Lu3LiO6 [P-1] by ML-r²SCAN+U+rVV10 => predicted minimum direct band gap 4.18 eV
monoclinic SnMn2TiSO8 [P2_1/m, no. 11], T = 300 K by ML-r²SCAN+rVV10 => κ_L 2.53 W m⁻¹ K⁻¹
hexagonal CoHf6Si2 [P-62m, no. 189] by ML-r²SCAN => Poisson's ratio 0.272
rhombohedral Fr2GeF6 [R32, no. 155] by ML-r²SCAN => splitting between the lowest and second-lowest conduction bands 2.74 eV
cubic silver(I) iodide (AgI) [Fm-3m, no. 225], (110)-oriented surface by ML-r²SCAN => offset of occupied surface levels above the VB edge 0.198 eV
AgBaF4 [I4/mcm] by ML-r²SCAN shifted to the HSE06 gap => RI at 589 nm (polarization ⊥ c) 1.63
monoclinic MoAl2F8 [C2/m, no. 12] by ML-r²SCAN+U+rVV10 => spin-wave bandwidth 2.03 meV
tetragonal Mg4ScC4 [I4/m, no. 87] by ML-r²SCAN => universal anisotropic index 1.32
orthorhombic InSc5 [Cmmm, no. 65] by ML-r²SCAN => Poisson's ratio 0.239
rhombohedral NiScGe2 [R-3m, no. 166] by ML-r²SCAN => lowest-energy plasmon 17.1 eV
monoclinic AlGa3Ca3 [C2/m, no. 12] by ML-r²SCAN => vibrational contribution to the free energy at 50 K 28.0 meV/atom
orthorhombic ordered Ba2Sr0.25Ca1.75GeS2 [Pmn2_1, no. 31] by ML-HSE06 => predicted minimum direct band gap 0.80 eV